According to ML-r2SCAN+rVV10, PtSnS4 (space group P2/m) (remark: without LO-TO splitting) has a highest optical phonon frequency at Γ of 349 cm-1.
According to ML-DFT-HSE06, K2MnAs2O7 (space group P-421m) has an electronic contribution to the dielectric constant of 2.51.
At the ML-DFT-r2SCAN level, Ti2Ni4Bi3As3Rh6 (space group Pm) shows an ω_p of 2.38 eV.
According to ML-DFT-r2SCAN, Sr3Au3Ti2SbO14 (space group P321) has a κ_L (avg., isotopically pure, 300 K, r2SCAN-BTE) of 1.60 W/(m K).
At the ML-DFT-r2SCAN level, Li2Se2O7 (space group P-1) shows a r2SCAN electronic dielectric constant of 2.68.
At the ML-r2SCAN+rVV10 with HSE06 band edges level, the fluorite-structured SrF2 (111)–Ru (0001) interface shows an n-type Schottky barrier of 3.51 eV.
According to ML-r2SCAN with HSE06 band edges, Ti on B's site in PrBO3 (space group Pnma) (in the growth that favours it most) (remark: further charges may be stable) has a formation energy (E_F = E_g/2) of 1.03 eV.
According to ML-r2SCAN+rVV10, a V_S^× center in Tl3AlS2 (space group C2/m) (S-rich) has a defect formation energy of 2.81 eV.
According to ML-r2SCAN+rVV10 with HSE06 band edges, cubic ThN (100)/cubic CaS (100) (remark: this method failed a lab check) has an n-type Schottky barrier of 0.17 eV.
At the ML-r2SCAN+rVV10 with HSE06 band edges level, monolayer arsenene on Ni(100) (remark: this method failed a lab check) shows an n-type Schottky barrier of 0.92 eV.
At the ML-r2SCAN+rVV10 with HSE06 band edges level, the NbN (100)/single-layer BiOCl junction (remark: this method failed a lab check) shows an n-type Schottky barrier of -0.64 eV.
At the ML-DFT-HSE06 level, CuBe3ZnO5 (space group Ibam) shows a predicted energy band gap of 3.55 eV.
According to ML-DFT-r2SCAN, Mn3Pd12Si (space group P1) has a formation energy of -0.38 eV per atom.
According to ML-DFT-r2SCAN, CaMg2NiGe3 (space group C2/m) has a bulk modulus B of 69 GPa.
According to an ML model of a dielectric-dependent hybrid + spin-orbit coupling, the interface of KNbO3 with Ba0.5Ca0.5TiO3 (substrate: KTa0.75Sb0.25O3(001)) (remark: this method failed a lab check) has a valence band discontinuity ΔE_v (positive if higher in the first layer) of -0.10 eV.
According to ML-DFT-r2SCAN, the (11-24) facet of YAuP (space group P63/mmc) has a surface energy γ of 0.99 J m⁻².
According to an ML model of the study of adsorption in HSE06 (starting from r2SCAN+rVV10's structures), the (100) facet of MnAsBi (space group C2/m) has a H adsorption energy (HSE06) of 0.29 eV.
At the ML-DFT-r2SCAN level, Lu2ScFe4Ir (space group Cm) shows a shear modulus G of 52 GPa.
At the ML-DFT-r2SCAN level, the Mn impurity in Cu at T = 500 K shows a free energy of solute segregation to grain boundaries of -0.24 eV.
At the ML-DFT-r2SCAN level, Ta5Nb2W (space group Pbam) shows an ω_p of 6.50 eV.
At the ML-DFT-r2SCAN level, Hf2FeRuBi2 (space group I-42d) shows an ε(0) of 37.3.
At the ML-DFT-r2SCAN level, a film of V3Ba on amorphous ZrO2 (remark: a learned potential made the glass) shows an unrelaxed work of separation of 2.59 J m⁻².
At the ML model of the study of adsorption in HSE06 (starting from r2SCAN's structures) level, the (211) facet of Y4Co6NiAs8Pd (space group I4/mmm) shows a S adsorption energy (HSE06) of -1.65 eV.
At the ML-DFT-r2SCAN level, Ba2MgO3 (space group C2/c) shows an α_V/3 at 300 K of 13.2 ppm/°C.